Surrogate-model predictions

We ran ML-predicted r2SCAN+rVV10 on Tl (0001)/MgF2 (100) (remark: this method failed a lab check: a work of adhesion's change between two substrates) and found that its work of separation is 0.3 J/m².

When Cd (10-10) [P6_3/mmc] deposited on Ir3Si4 (100) [Pnma] is calculated with ML-predicted r2SCAN+rVV10, the work of separation is 2 J/m².

We ran ML-predicted r2SCAN+rVV10 on Hf5Si3 (10-10) [P6_3/mcm] deposited on Ta (110) [Im-3m] and found that its work of separation is 4.4 J/m².

When Co2Si (001) [Pnma] deposited on WP2 (010) [Cmc2_1] is calculated with ML-predicted r2SCAN+rVV10, the work of separation is 3.3 J/m².

We ran ML-predicted r2SCAN+rVV10 on TaRu (110) [P4/mmm] deposited on BaSe (100) [Fm-3m] (remark: this method failed a lab check: work of separation) and found that its work of separation is 1.2 J/m².

We ran ML-predicted r2SCAN+rVV10 on LaTe (100) [Fm-3m] deposited on Mg (0001) [P6_3/mmc] and found that its work of separation is 0.8 J/m².

When Nb (110) [Im-3m] deposited on PtSn2 (111) [Fm-3m] is calculated with ML-predicted r2SCAN+rVV10, the work of separation is 2.4 J/m².

When Pa (110) [I4/mmm] deposited on AgAlS2 (101) [I-42d] is calculated with ML-predicted r2SCAN+rVV10 (remark: this method failed a lab check: work of separation), the work of separation is 2.3 J/m².